Surrogate-model predictions for real and hypothetical materials (not first-principles results).

[ML-r²SCAN] C6InSc18Sn7Ti4 (P4mm, no. 99): intrinsic resistivity at 300 K = 74 uOhm cm
[ML-r²SCAN with HSE06's shift] amorphous Ge43Te44Se13 (remark: a learned potential made the glass; this method failed a lab check): estimated Tauc gap = 0.5 eV